Learned estimates of DFT results for known or invented materials (not calculations).

Calculations on hexagonal HfTi₂As(0001) [P6/mmm] with ML-DFT (r2SCAN) yield an adsorption energy of F by r2SCAN of -3.19 eV.

With ML-r2SCAN+rVV10 with HSE06 band edges, we obtain for molybdenum disilicide (001) deposited on InGaO₃(101̄2), coincidence cell 3 (remark: this method failed a lab check) an electron barrier of -0.24 eV.